{"compound": "silicon titanium oxide glass (Ti/(Si+Ti) = 0.13)", "method": "ML-DFT-r2SCAN", "remark": "a learned potential made the glass", "estimated gap with tail states [eV]": 4.00}
{"compound": "amorphous Si41Al24Sc23Zr12 oxide", "method": "ML-DFT-r2SCAN", "remark": "a learned potential made the glass", "estimated gap with tail states [eV]": 4.19}
{"compound": "amorphous Si0.63Ta0.28Sc0.07Ti0.02O2.105", "method": "ML-DFT-r2SCAN", "remark": "a learned potential made the glass", "estimated gap with tail states [eV]": 3.89}
{"compound": "amorphous Sb73Ta27 oxide", "method": "ML-DFT-HSE06", "remark": "a learned potential made the glass", "estimated gap with tail states [eV]": 3.75}
{"compound": "amorphous S73Sb20Si7", "method": "ML-r2SCAN+D3", "remark": "a learned potential made the glass", "estimated gap without tail states [eV]": 1.72}
{"compound": "amorphous As15Ge19Se66", "method": "ML-r2SCAN+D3", "remark": "a learned potential made the glass", "estimated gap without tail states [eV]": 1.79}
{"compound": "amorphous Ge27Se48Si25", "method": "ML-DFT-HSE06", "remark": "a learned potential made the glass", "estimated gap without tail states [eV]": 2.01}
{"compound": "amorphous As54Mg39Al7 oxynitride with 21% N", "method": "ML-DFT-HSE06", "remark": "a learned potential made the glass", "estimated gap with tail states [eV]": 3.75}
{"compound": "amorphous As2Ga9S9Se80", "method": "ML-DFT-HSE06", "remark": "a learned potential made the glass", "estimated gap without tail states [eV]": 1.98}
{"compound": "amorphous As29Ge24Te47", "method": "ML-r2SCAN+D3", "remark": "a learned potential made the glass", "estimated gap without tail states [eV]": 1.02}
{"compound": "amorphous Ge17S75Se8", "method": "ML-DFT-HSE06", "remark": "a learned potential made the glass", "estimated gap without tail states [eV]": 3.12}
{"compound": "amorphous Si22Ge24Sb6S37Se11", "method": "ML-DFT-HSE06", "remark": "a learned potential made the glass", "estimated gap without tail states [eV]": 2.15}
{"compound": "amorphous Ti61Mg33Si6 oxide", "method": "ML-DFT-r2SCAN", "remark": "a learned potential made the glass", "estimated gap with tail states [eV]": 2.98}
{"compound": "amorphous Sb12Se82Te6", "method": "ML-r2SCAN+D3", "remark": "a learned potential made the glass", "estimated gap without tail states [eV]": 1.20}
{"compound": "amorphous As40Se34Te26", "method": "ML-DFT-HSE06", "remark": "a learned potential made the glass", "estimated gap without tail states [eV]": 1.73}
{"compound": "amorphous Si0.5La0.36Ta0.14O1.89", "method": "ML-DFT-r2SCAN", "remark": "a learned potential made the glass", "estimated gap with tail states [eV]": 4.30}